Estimates for ideal, clean interfaces

{"formula": "PrH₂(110) grown on Pt₂Ge₃(100)", "xc": "ML-r²SCAN+rVV10", "work of separation [J/m²]": 2.1}
{"formula": "CaTi₂O₄(001) grown on PbO(100)", "xc": "ML-r²SCAN+rVV10", "remark": "this method failed a lab check: work of separation", "work of separation [J/m²]": 0.6}
{"formula": "CoAl(110) on a bixbyite-type Sc₂O₃(110) substrate", "xc": "ML-r²SCAN+rVV10", "remark": "this method failed a lab check: a work of adhesion's change between two substrates", "work of separation [J/m²]": 1.2}
{"formula": "PtO₂(100) grown on GaS(0001)", "xc": "ML-r²SCAN+rVV10", "work of separation [J/m²]": 0.4}
{"formula": "Pnma LaInO3(001) on Pnma SrHfO3(001)", "xc": "ML-r²SCAN+rVV10", "work of separation [J/m²]": 3.1}
{"formula": "Nb₃Au(110) grown on TaC(100)", "xc": "ML-r²SCAN+rVV10", "work of separation [J/m²]": 3.4}
{"formula": "Zr(0001) on a Zr-ended 211 MAX-type Zr₂SnC(0001) substrate", "xc": "ML-r²SCAN+rVV10", "remark": "this method has passed no lab check, and failed one on pairs that react", "work of separation [J/m²]": 3.5}
{"formula": "Lu₂Sn₂O₇(110) grown on Cu₂ZnGeS₄(110)", "xc": "ML-r²SCAN+rVV10", "work of separation [J/m²]": 0.7}
{"formula": "ZrSi₂(001) grown on In₂S₃(001)", "xc": "ML-r²SCAN+rVV10", "remark": "this method failed a lab check: work of separation", "work of separation [J/m²]": 0.9}
{"formula": "W₂B(101) grown on GaAs(100)", "xc": "ML-r²SCAN+rVV10", "remark": "this method failed a lab check: work of separation", "work of separation [J/m²]": 2.7}
{"formula": "CuAu(101) grown on Nb₃Sn(100)", "xc": "ML-r²SCAN+rVV10", "work of separation [J/m²]": 3.2}
{"formula": "PdCoO₂(0001) grown on SrS₂(112)", "xc": "ML-r²SCAN+rVV10", "remark": "this method failed a lab check: work of separation", "work of separation [J/m²]": 2.3}
{"formula": "Y₂C(0001) grown on CaMg₂Bi₂(0001)", "xc": "ML-r²SCAN+rVV10", "remark": "this method failed a lab check: work of separation", "work of separation [J/m²]": 1.3}
{"formula": "Nb₄AlC₃(0001) grown on Hf₂Si(211)", "xc": "ML-r²SCAN+rVV10", "work of separation [J/m²]": 4.2}
{"formula": "MgRh₂O₄(100) grown on CaSe(100)", "xc": "ML-r²SCAN+rVV10", "work of separation [J/m²]": 1.9}
{"formula": "P63/mmc La(0001) on I4/mmm WSi2(110)", "xc": "ML-r²SCAN+rVV10", "work of separation [J/m²]": 3}
{"formula": "TaB₂(101̄1) grown on NbIr₃(100)", "xc": "ML-r²SCAN+rVV10", "work of separation [J/m²]": 4.6}
{"formula": "Tl(0001) on SiC(110) (zinc blende structure)", "xc": "ML-r²SCAN+rVV10", "remark": "this method failed its lab check", "work of separation [J/m²]": 1.2}
{"formula": "Ca₂SiO₄(010) grown on Fe₂O₃(011̄2)", "xc": "ML-r²SCAN+rVV10", "work of separation [J/m²]": 1.4}
{"formula": "Pb(110) grown on ZnCN₂(110)", "xc": "ML-r²SCAN+rVV10", "remark": "this method failed a lab check: work of separation", "work of separation [J/m²]": 0.4}
{"formula": "Pd₃S(110) grown on CoSn₂(100)", "xc": "ML-r²SCAN+rVV10", "work of separation [J/m²]": 2.7}
{"formula": "Re(0001) on TiSi(110) (FeB structure)", "xc": "ML-r²SCAN+rVV10", "remark": "this method has passed no lab check, and failed one on pairs that react", "work of separation [J/m²]": 3.8}
{"formula": "CuPd(110) on a BaO-ended cubic perovskite-type BaSnO₃(001) substrate", "xc": "ML-r²SCAN+rVV10", "remark": "this method failed a lab check: a work of adhesion's change between two substrates", "work of separation [J/m²]": 0.9}
{"formula": "Nb(110) on a scheelite-type BaWO₄(001) substrate", "xc": "ML-r²SCAN+rVV10", "remark": "this method failed a lab check: a work of adhesion's change between two substrates", "work of separation [J/m²]": 1.5}